Values estimated by a neural network for materials that may not exist.

formula; method; remark; unrelaxed work of separation [J/m2]
crystalline PtC on amorphous Al2O3 with 7 O/nm² between them; ML-DFT (r2SCAN); a learned potential made the glass; 1.97
WZr gate on a-SiO₂; ML-DFT (r2SCAN); a learned potential made the glass; 2.75
largely disordered LaNb on amorphous HfO2; ML-DFT (r2SCAN); a learned potential made the glass; 3.43
CoRu gate on a-SiO₂; ML-DFT (r2SCAN); a learned potential made the glass; 0.84
W₃Os gate on a-SiO₂; ML-DFT (r2SCAN); a learned potential made the glass; 1.72
W3Ir on amorphous ZrO2 with 7 O/nm² between them; ML-DFT (r2SCAN); a learned potential made the glass; 2.68
crystalline MoAlN2 on amorphous HfSiO4; ML-DFT (r2SCAN); a learned potential made the glass; 1.68
largely disordered HfSr gate on a-HfSiO₄; ML-DFT (r2SCAN); a learned potential made the glass; 3.14
crystalline TiMoC₂ gate on a-ZrO₂, interfacial oxygen 4.5 nm⁻²; ML-DFT (r2SCAN); a learned potential made the glass; 3.50
crystalline technetium gate on a-Al₂O₃, interfacial oxygen 2 nm⁻²; ML-DFT (r2SCAN); a learned potential made the glass; 1.72
crystalline NiAu gate on a-HfO₂, interfacial oxygen 7 nm⁻²; ML-DFT (r2SCAN); a learned potential made the glass; 2.36
crystalline Cu₃Ni gate on a-ZrO₂, interfacial oxygen 2 nm⁻²; ML-DFT (r2SCAN); a learned potential made the glass; 1.89
crystalline V3Ag on amorphous ZrO2; ML-DFT (r2SCAN); a learned potential made the glass; 3.27
Sr₃Sn gate on a-Al₂O₃; ML-DFT (r2SCAN); a learned potential made the glass; 2.36
crystalline Ir3Ni on amorphous Al2O3; ML-DFT (r2SCAN); a learned potential made the glass; 1.26
crystalline Hf₃MoN₄ gate on a-HfO₂; ML-DFT (r2SCAN); a learned potential made the glass; 2.45